Machine-learning estimates, not calculations

estimated r2SCAN+rVV10 gives tetragonal SrGa₄(112) on TiO₂(110) [P4₂/mnm] (remark: this method failed a lab check: work of separation) an ideal work of separation of 1.03 J m⁻².
estimated r2SCAN+rVV10 predicts that cubic ZrC(100) on cubic HfRu(100) has an ideal work of separation of 5.02 J m⁻².
estimated r2SCAN+rVV10 gives cubic MgS(100) on monoclinic Y₂Si₂O₇(110) an ideal work of separation of 0.79 J m⁻².
estimated r2SCAN+rVV10 predicts that cubic Ge(111) on hexagonal GaS(0001) has an ideal work of separation of 0.33 J m⁻².
estimated r2SCAN+rVV10 predicts that Cmcm CrB(010) on Pm-3m RbMnF3(100) (remark: this method failed a lab check: work of separation) has an ideal work of separation of 2.1 J m⁻².
estimated r2SCAN+rVV10 predicts that cubic RuAl(111) on delafossite PtCoO₂(0001) has an ideal work of separation of 5.73 J m⁻².
estimated r2SCAN+rVV10 predicts that Pm-3m RbAu(110) on I-42d AgInS2(110) has an ideal work of separation of 0.86 J m⁻².
estimated r2SCAN+rVV10 predicts that cubic LiZn(110) on rutile-type IrO₂(110) has an ideal work of separation of 3.2 J m⁻².